Values estimated by a neural network for known or invented materials (not first-principles results)

We ran ML-r²SCAN on a neutral strontium vacancy (V_Sr) in Sr3IrB2 in Pnma, #62 (Sr-rich) and found that its ΔEf is 1.55 eV.
When a neutral oxygen vacancy (V_O) in Li2Nb4O11 in C2/m, #12 (O-rich) is calculated with ML-r²SCAN+rVV10, the ΔEf is 5.03 eV.
We ran ML-r²SCAN on a neutral C vacancy in HfTa2C3 in C2/m (C-rich) and found that its ΔEf is 0.84 eV.
We ran ML-r²SCAN on a neutral Pt vacancy in Sr2Pt3 in Cmce (Pt-rich) and found that its ΔEf is 1.52 eV.
We ran ML-r²SCAN on a neutral sulfur vacancy (V_S) in Ho4AgS2 in Cmcm, #63 (S-rich) and found that its ΔEf is 5.03 eV.
We ran ML-r²SCAN+rVV10 on a neutral oxygen vacancy (V_O) in Ca2ScTi4GaO13 in R3c, #161 (O-rich) and found that its ΔEf is 5.36 eV.
We ran ML-r²SCAN+rVV10 on a neutral S vacancy in ZnIn4Bi4S in R3m (S-rich) and found that its ΔEf is 2.36 eV.
We ran ML-r²SCAN on a neutral germanium vacancy (V_Ge) in Dy6Ge3O14 in P3, #143 (Ge-rich) and found that its ΔEf is 1.22 eV.
We ran ML-r²SCAN on a neutral Ir vacancy in Ca6LaIr17 in R3m (Ir-rich) and found that its ΔEf is 0.73 eV.
We ran ML-r²SCAN+rVV10 on a neutral radium vacancy (V_Ra) in GaRaS3 in P-31m, #162 (Ra-rich) and found that its ΔEf is 6.98 eV.
We ran ML-r²SCAN on a neutral vanadium vacancy (Vac_V) in Mn2VIr in Fm-3m, #225 (V-rich) and found that its ΔEf is 2.19 eV.
We ran ML-r²SCAN on a neutral zinc vacancy (V_Zn) in ZnMo3O10 in P2_1/c, #14 (Zn-rich) and found that its ΔEf is 6.81 eV.
When a neutral sulfur vacancy (V_S) in Mg3In2S4 in P-3m1, #164 (S-rich) is calculated with ML-r²SCAN+rVV10, the ΔEf is 3.37 eV.
We ran ML-HSE06 on a neutral oxygen vacancy (V_O) in Ba4Ta2O9 in P-3c1, #165 (O-rich) and found that its ΔEf is 5.98 eV.
When a neutral S vacancy in Na2Bi3HfS8 in Pmna (S-rich) is calculated with ML-r²SCAN, the ΔEf is -0.27 eV.
We ran ML-r²SCAN+D4 on a neutral sulfur vacancy (V_S) in Sc4AsPS2 in P2/m, #10 (S-rich) and found that its ΔEf is 4.66 eV.
When a neutral oxygen vacancy (V_O) in Ra4Ta2O9 in P6_3/m, #176 (O-rich) is calculated with ML-r²SCAN, the ΔEf is 6.11 eV.
When a neutral germanium vacancy (V_Ge) in Ge2GaLa in I-42d, #122 (Ge-rich) is calculated with ML-r²SCAN, the ΔEf is 0.45 eV.
When a neutral nickel vacancy (V_Ni) in CaNi2Ge in P6_3/mmc, #194 (Ni-rich) is calculated with ML-r²SCAN, the ΔEf is 0.63 eV.
When a neutral oxygen vacancy (V_O) in BaCr2O4 in Cmmm, #65 (O-rich) is calculated with ML-r²SCAN+U, the ΔEf is 5.22 eV.
When a neutral Nb vacancy in ScNb3Pt4Bi4 in P-43m (Nb-rich) is calculated with ML-r²SCAN, the ΔEf is 2.57 eV.
When a neutral tellurium vacancy (V_Te) in Cd2Bi2Te5 in P-3m1, #164 (Te-rich) is calculated with ML-r²SCAN+rVV10, the ΔEf is 1.61 eV.
When a neutral aluminum vacancy (V_Al) in HfTa5Al6 in C2/m, #12 (Al-rich) is calculated with ML-r²SCAN, the ΔEf is 2.53 eV.
When a neutral scandium vacancy (V_Sc) in CaMg3Sc6Mn2S12 in Cm, #8 (Sc-rich) is calculated with ML-r²SCAN, the ΔEf is 1.46 eV.
We ran ML-r²SCAN on a neutral strontium vacancy (V_Sr) in Sr8Pt5 in Amm2, #38 (Sr-rich) and found that its ΔEf is 1.59 eV.
When a neutral promethium vacancy (V_Pm) in Pm29CdN29S in C2/m, #12 (Pm-rich) is calculated with ML-r²SCAN, the ΔEf is 6.95 eV.
We ran ML-r²SCAN on a neutral Ga vacancy in Zr2Ga6Rh2W9 in Pm (Ga-rich) and found that its ΔEf is 2.32 eV.
We ran ML-r²SCAN on a neutral osmium vacancy (V_Os) in BaOs2Ge2 in I4/mmm, #139 (Os-rich) and found that its ΔEf is 0.66 eV.
We ran ML-PBEsol on a neutral nitrogen vacancy (V_N) in LaIn2N3 in Cmc2_1, #36 (N-rich) and found that its ΔEf is 0.91 eV.
We ran ML-r²SCAN on a neutral sulfur vacancy (V_S) in BaSc2MnS5 in P312, #149 (S-rich) and found that its ΔEf is 3.86 eV.
When a neutral nitrogen vacancy (V_N) in Be2GaPN4 in I-42m, #121 (N-rich) is calculated with ML-r²SCAN, the ΔEf is 4.79 eV.
We ran ML-r²SCAN on a neutral lanthanum vacancy (V_La) in La13As5P8 in Fm-3m, #225 (La-rich) and found that its ΔEf is 6.24 eV.